Neural-network predictions for materials that may not exist (not first-principles results).

Q: What does ML-r2SCAN with HSE06 band edges give for the NbAl₃/AlGaSb₂(001) metal-semiconductor junction (remark: this method failed a lab check)?
A: The electron barrier is 0.42 eV.

Q: What does ML-r2SCAN with HSE06 band edges give for the TiRe/Ge(110) metal-semiconductor junction (remark: this method failed a lab check)?
A: The electron barrier is 0.49 eV.

Task: estimate the ML-r2SCAN with HSE06 band edges result for the V₃Si/GaN(0001̄) metal-semiconductor junction (remark: this method failed a lab check).
Answer: electron barrier 0.78 eV

Q: What does ML-r2SCAN with HSE06 band edges give for the Au₅Sn/β-Ga₂O₃(100) metal-semiconductor junction (remark: this method failed a lab check)?
A: The electron barrier is 0.61 eV.